Machine-learning estimates, not calculations

Crystal, Symmetry, System, Theory, Remark, Transition level above valence band (+2/+1) [eV]
monoclinic HfO2, P21/c, vanadium interstitial defect neighboring a Hf vacancy, ML-hybrid DFT (HSE06), shallow levels aren't counted, 0.92